Task: estimate the ML-r²SCAN result for Cu₃Zn₁₃ (Amm2).
Answer: CIELAB lightness 89.3

Task: estimate the ML-r²SCAN result for Mn₃Nb₃InRuPt₆ (Amm2).
Answer: CIELAB lightness 80.3

Q: What does ML-r²SCAN give for LaMgPt₂Zn₂ (P-3m1)?
A: The CIELAB lightness is 80.3.

Task: estimate the ML-r²SCAN result for Y3Si2Rh (P-3m1).
Answer: CIELAB lightness 75.8

Task: estimate the ML-r²SCAN result for LaPtMg (Pnma).
Answer: CIELAB lightness 78.1

Q: What does ML-r²SCAN+rVV10 give for AuSiSe₃ (C2/m)?
A: The CIELAB lightness is 60.7.

Q: What does ML-r²SCAN give for HfZn (Pm-3m)?
A: The CIELAB lightness is 80.3.

Task: estimate the ML-r²SCAN+rVV10 result for La₂GeTe (Pmmn).
Answer: CIELAB lightness 64.6

Q: What does ML-r²SCAN give for Al₁₅Si₃Ni₁₀B₂ (Imm2)?
A: The CIELAB lightness is 75.9.

Task: estimate the ML-r²SCAN result for Hf₂GeIr₃ (R-3m).
Answer: CIELAB lightness 77.8

Q: What does ML-r²SCAN give for BaNi₃Ge₂ (P6₃/mmc)?
A: The CIELAB lightness is 74.1.

Q: What does ML-r²SCAN give for Sc₂PtAgTa₄ (Amm2)?
A: The CIELAB lightness is 80.2.

Q: What does ML-r²SCAN give for Ba₄Pt₃Ag (Pmm2)?
A: The CIELAB lightness is 70.3.

Task: estimate the ML-r²SCAN result for Na₄In₂₄Ag₂₁Rh₃ (Cc).
Answer: CIELAB lightness 87.1

Task: estimate the ML-r²SCAN result for ZrPd₄Ga (F-43m).
Answer: CIELAB lightness 80.5

Task: estimate the ML-r²SCAN result for Ti₄TcBiN₂ (P-6m2).
Answer: CIELAB lightness 79.9

Q: What does ML-r²SCAN give for Sc₂Co₃Cr₄ (Cmce)?
A: The CIELAB lightness is 79.6.

Q: What does ML-r²SCAN give for Sc₃RhAl₃Pd₂ (P-62m)?
A: The CIELAB lightness is 76.4.

Q: What does ML-r²SCAN give for SmPd2Al3 (P6/mmm)?
A: The CIELAB lightness is 73.1.

Task: estimate the ML-r²SCAN result for CaAg₃Zn₂ (Cmmm).
Answer: CIELAB lightness 90.8

Task: estimate the ML-r²SCAN result for YCuSr (P-62m).
Answer: CIELAB lightness 79.5

Q: What does ML-r²SCAN give for Sr2Co2P2N (C2/m)?
A: The CIELAB lightness is 70.6.

Q: What does ML-r²SCAN+rVV10 give for Zn8HgAs3Te4 (R-3m)?
A: The CIELAB lightness is 66.7.

Task: estimate the ML-r²SCAN result for Ni2CoTe4 (Imma).
Answer: CIELAB lightness 77.6